# Output of a DFT surrogate for known or invented materials

With ML-r²SCAN+rVV10 with HSE06 band edges, we obtain for the rhombohedral SrCN2(01-12)/cubic RbF(100) interface a band offset VBM(SrCN2) − VBM(RbF) of 3.78 eV.

With ML-RPBE, we obtain for a (100)-oriented AlLa5Mg6Ni9Pr surface [P4/n] a N adsorption energy (RPBE) of -1.30 eV.

With ML-r²SCAN, we obtain for Ti12AlSn3C8 [P63/mmc] a compression modulus of 168 GPa.

With ML-r²SCAN, we obtain for B5BeCoTa3 [Cmc21] an estimated VBM–CBM gap of 0.00 eV.

With ML-r²SCAN, we obtain for a (100)-oriented NaCuMn2F10·2H2O surface [P1] a surface energy γ of 0.29 J/m².

With ML-r²SCAN+rVV10, we obtain for Br4CdZn [P-4m2] a hole mass of 1.80 m₀.

Calculations on NbSnV2 [P4/nmm] with ML-r²SCAN yield a ΔE_f of -0.06 eV atom⁻¹.

With ML-r²SCAN+rVV10 with HSE06 band edges, we obtain for a Co(0001) coating on CaTiO3(100) an n-SBH of 0.17 eV.

Calculations on a (210)-oriented NiPb3Sc surface [P42/mnm] with ML-r²SCAN+rVV10 yield a surface energy γ of 0.75 J/m².

With an ML model of a dielectric-dependent hybrid + spin-orbit coupling, we obtain for a Ba0.5Sr0.5Hf0.75Ti0.25O3/KNbO3 heterostructure grown on CaSnO3(001) (remark: this method failed a lab check) a band offset VBM(Ba0.5Sr0.5Hf0.75Ti0.25O3) − VBM(KNbO3) of -0.23 eV.

Calculations on F-43m YNiBi(110) on Cmme Pb2OClF(001) with ML-r²SCAN+rVV10 with HSE06 band edges yield a band offset VBM(YNiBi) − VBM(Pb2OClF) of 3.20 eV.

Calculations on Cl24Cr4Li3Sn4Tl [P312] with ML-r²SCAN+U+rVV10 yield an estimated VBM–CBM gap of 1.32 eV.

With ML-r²SCAN+rVV10, we obtain for a Re(0001) coating on HfN(110) (remark: this method failed a lab check) an interface separation energy of 4.18 J/m².

With ML-r²SCAN, we obtain for Nb6O11Sc2 [P-3m1] a shear modulus G of 88 GPa.

With ML-r²SCAN, we obtain for a single Ru ↔ Sr site swap in Ru2Sr5 [C2/c] (charge: 0) a close anti-site pair energy of 3.36 eV.

With ML-r²SCAN+rVV10, we obtain for C14H20ClN [Pmma] a compression modulus of 12.0 GPa.